Rough figures, taken from calculations and perturbed at random.

When Sc incorporated on Al or Ga sites at the Al₀.₂₅Ga₀.₇₅As/GaAs(001) heterojunction interface (1.56×10¹⁴ per cm²) is treated with approximate HSE06, the energy of segregation to the interface from within Al₀.₂₅Ga₀.₇₅As is -0.03 eV.
For reference, the approximate HSE06 three-dimensional migration energy for Sb diffusing interstitially in zinc telluride (F4̄3m, zinc-blende, -1 charge state) (remark: The final single points moved r2SCAN's barrier by +0.14 eV, so it depends on the k-points, or on which electronic state a run finds) is about 0.77 eV.
Approximate HSE06 metastable (2-/1-) defect level below the bottom of the conduction band for the C_Al–Ge_Al pair in sapphire (aluminium oxide) (remark: C_Al–Ge_Al(-2) has rearranged away from the named sites; the host may rearrange around C_Al–Ge_Al(-2)): 2.97 eV.
Entry for wide sample 4 of the Si/amorphous Ti₀.₅₀Si₀.₅₀ junction with Si replaced by Sb at site 22 of the film (coordination shell of 8 Ti and 2 Si): approximate HSE06+SOC segregation energy relative to the bulk = 0.00 eV.
Within the approximate HSE06 approximation, the metastable (1-/0) defect level below the bottom of the conduction band for the N_O–Sr_La pair in rhombohedral perovskite lanthanum aluminum oxide takes the value 3.8 eV.
Note that the approximate r2SCAN energy of segregation to the interface from within Al₀.₂₅Ga₀.₇₅N for Cd incorporated on Al or Ga sites at the Al₀.₂₅Ga₀.₇₅N/GaN(0001) heterojunction interface (2.85×10¹⁴ per cm²) is about 0.02 eV.
This section concerns Mn solute in Au at 750 K, whose intergranular segregation free energy in approximate r2SCAN is about -0.29 eV.
With the approximate HSE06 functional, the migration barrier in the (1 1̄ 2) plane for Au diffusing interstitially in lanthanum aluminum oxide (R3̄c, rhombohedral, -1 charge state) works out to 0.9 eV.
The pair binding energy (isolated defects minus complex) for neutral defects for Al on Zn's site next to interstitial F in InGaZnO4 (P2/m, an ordered alloy) (remark: F_i can rearrange into a lower defect), according to approximate HSE06, is about 2.6 eV.
The approximate HSE06+SOC prediction for the band offset VBM(In₀.₁₈₇₅Al₀.₈₁₂₅As) − VBM(In₀.₅Ga₀.₅P) of In0.1875Al0.8125As/In0.5Ga0.5P on GaAs(001) is about 0.24 eV.
For reference, the approximate r2SCAN+rVV10 ideal work of separation for a cubic LaSe(100)/hexagonal Ru(101̄0) junction is about 3.00 J/m².
Result for Cl on O's site next to Ge on Ga's site in beta-Ga2O3 (C2/m), approximate HSE06 level, pair binding energy (isolated defects minus complex) for EF = Ev + Eg/2: -0.44 eV.
For reference, the approximate HSE06 metastable (0/1+) defect level above the top of the valence band for the Hf_Ge–V_O pair in alpha-quartz germanium oxide (P3₁21) is 3.08 eV.
We consider aluminum replacing germanium or silicon at the interface between the Ge layer and the Si₀.₂₅Ge₀.₇₅(001) substrate (1.59×10¹⁴ per cm²) (remark: the alloy is an ordered stand-in), for which the approximate HSE06 relative energy when substituting for Ge in the bulk-like region of Ge (main interface site = 0) is about -0.02 eV.
Density functional theory with approximate r2SCAN puts the energy barrier for migration along [0 0 1] for S diffusing interstitially in germanium oxide (P4₂/mnm, rutile, neutral) at 1.31 eV.
